Estimated by a model fitted to DFT

1. Fm-3m CoSi2(111) on Cmcm Pd3Te2(021): ML-r2SCAN+rVV10 work of separation per unit area 2.44 J m-2
2. tetragonal CrO2(110)/face-centered cubic Ni(110) interface: ML-r2SCAN+rVV10 work of separation per unit area 1.8 J m-2
3. hexagonal Hf(10-10)/orthorhombic ScAlN2(010) [wurtzite (10-10)] interface: ML-r2SCAN+rVV10 (remark: this method failed a lab check: work of separation) work of separation per unit area 3.8 J m-2
4. cubic SrF2(111)/rhombohedral NdAlO3(10-11) interface: ML-r2SCAN+rVV10 work of separation per unit area 0.85 J m-2
5. body-centered tetragonal In(110)/tetragonal TiAl(001) interface: ML-r2SCAN+rVV10 work of separation per unit area 2.99 J m-2
6. D03 Fe3Al(100)/cubic LaNi2(100) interface: ML-r2SCAN+rVV10 work of separation per unit area 3.17 J m-2
7. FeB-type ZrGe(110)/orthorhombic PtO2(100) interface: ML-r2SCAN+rVV10 (remark: this method failed a lab check: work of separation) work of separation per unit area 4.79 J m-2
8. AgMg(110)/LiCl(001) (rock salt type) stack: ML-r2SCAN+rVV10 (remark: this method failed a lab check: a work of adhesion's change between two substrates) interface separation energy 0.29 J m-2
9. tetragonal Ni2B(211)/rutile IrO2(101) interface: ML-r2SCAN+rVV10 work of separation per unit area 2.93 J m-2
10. cubic LaMg(110)/orthorhombic CaTiO3(001) interface: ML-r2SCAN+rVV10 (remark: this method failed a lab check: work of separation) work of separation per unit area 2.19 J m-2
11. tetragonal ZrO2(001)/trigonal SrMg2N2(10-11) interface: ML-r2SCAN+rVV10 work of separation per unit area 1.14 J m-2
12. Pnma SrRuO3(010) on Pm-3m KZnF3(100): ML-r2SCAN+rVV10 (remark: this method failed a lab check: work of separation) work of separation per unit area 2.16 J m-2
13. Cmcm Sr3Sn2O7(100) on Pm-3m PbTiO3(110): ML-r2SCAN+rVV10 work of separation per unit area 0.95 J m-2
14. cubic LaZn(100)/wurtzite-derived Mg2PN3(100) interface: ML-r2SCAN+rVV10 (remark: this method failed a lab check: work of separation) work of separation per unit area 1.68 J m-2
15. hexagonal MoN(11-20)/NiAs-type RhTe(10-10) interface: ML-r2SCAN+rVV10 work of separation per unit area 1.56 J m-2
16. B1 KI(110)/cubic AgBr(110) interface: ML-r2SCAN+rVV10 work of separation per unit area 0.47 J m-2
17. orthorhombic Mo2C(010)/orthorhombic BaBr2(100) interface: ML-r2SCAN+rVV10 (remark: this method failed a lab check: work of separation) work of separation per unit area 1.34 J m-2
18. rutile IrO2(110)/trigonal PtSe2(0001) interface: ML-r2SCAN+rVV10 work of separation per unit area 0.82 J m-2
19. trigonal MgBr2(0001)/cubic BAs(111)B interface: ML-r2SCAN+rVV10 work of separation per unit area 0.21 J m-2
20. hexagonal MgB2(10-11)/rhombohedral B(10-11) interface: ML-r2SCAN+rVV10 (remark: this method failed a lab check: work of separation) work of separation per unit area 3.13 J m-2
21. cubic ZrMo2(111)/D03 LaMg3(111) interface: ML-r2SCAN+rVV10 work of separation per unit area 3.59 J m-2
22. tetragonal NbP(101)/hexagonal Pt2B(0001) interface: ML-r2SCAN+rVV10 work of separation per unit area 3.43 J m-2
23. rhombohedral Bi(0001)/rhombohedral KErS2(0001) interface: ML-r2SCAN+rVV10 (remark: this method failed a lab check: work of separation) work of separation per unit area 0.25 J m-2
24. β′-TaRu(101)/cubic LaPd3(100) interface: ML-r2SCAN+rVV10 work of separation per unit area 4.09 J m-2